# Predictions of a model fitted to DFT for known or invented materials (not first-principles results)

crystal, space group, functional, remark, pressure derivative of the band gap [meV/GPa]
YV2SnSbO8, P-1, ML-r2SCAN+U, -, -2
Ba4HfP4, No. 137, ML-r2SCAN+rVV10, -, -31
C11H11BaNbO7, P-1, ML-r2SCAN+rVV10, -, -78
La2Mg2MnCuW3O14, No. 14, ML-r2SCAN, -, -15
C24H14F12P4O8Mg2, P-1, ML-r2SCAN+rVV10, -, -58
Gd2Se4O15, P21/c, ML-r2SCAN, -, 51
PrTeI, P3, ML-r2SCAN+rVV10, 4f levels left out, -107
Rb3Si20Ag9O46, No. 8, ML-r2SCAN, -, 9
Sr3MgGe2, No. 72, ML-r2SCAN, -, -42
beryllium diphosphide, No. 92, ML-r2SCAN, -, -14
Cu11Nb6O26, No. 2, ML-r2SCAN+U, -, -6
BaCa3Mn4O12, No. 187, ML-r2SCAN+U, -, 26
BaCaCo2F8, No. 2, ML-r2SCAN+U, -, 6
Ba2GaSiP, No. 11, ML-r2SCAN+rVV10, -, -24
CoMg5O12, No. 12, ML-r2SCAN+U+rVV10, -, -11
sodium trisilicate, No. 15, ML-r2SCAN, -, 70
Cu3Ta7O19, No. 193, ML-r2SCAN+U, -, 4
Sr4Hg2O7, P21/c, ML-r2SCAN+U, -, 4
La3AlS6, Cmc21, ML-r2SCAN, -, -20
Sr5Sb2OS, No. 123, ML-r2SCAN+rVV10, -, -42
Zn2BeSe3, No. 36, ML-r2SCAN+rVV10, -, 72
C8H7TaO2S, No. 12, ML-r2SCAN+rVV10, -, -118
Bi2AlCrO6, No. 146, ML-r2SCAN+U, -, -8
MgMn3Bi3Ru2O13, P21/m, ML-r2SCAN+U, -, -23
Ti6MnTl2O14, P-1, ML-r2SCAN+U+rVV10, -, -57
In2GaN3, No. 119, ML-r2SCAN+rVV10, -, 21
tantalum pentoxide, No. 15, ML-r2SCAN, -, 17
La2Zr8Se19, No. 115, ML-r2SCAN, -, -28
chromium(II) iodide, No. 11, ML-r2SCAN+rVV10, -, -143
Ca2BiSbO6, No. 29, ML-r2SCAN, -, 9
Ba3CoO5, No. 140, ML-r2SCAN+U, -, -26